HfNbB4 (hafnium niobium boride) [Cmmm, No. 65] by ML-PBEsol → heat of formation -0.86 eV per atom